ML-r2SCAN+rVV10 predicts that KNa₃Sc₄Te₁₂Zn₄ in No. 63 has a predicted band gap of 0.92 eV. ML-DFT-r2SCAN predicts that BaF₁₄Ga₂H₆ in No. 2 has a predicted band gap of 7.48 eV. ML-DFT-r2SCAN gives AgMgSe₃Y in No. 160 a predicted band gap of 1.96 eV. ML-r2SCAN+U gives Cu7Ir3Pd3O18 in Pc a predicted band gap of 0.00 eV.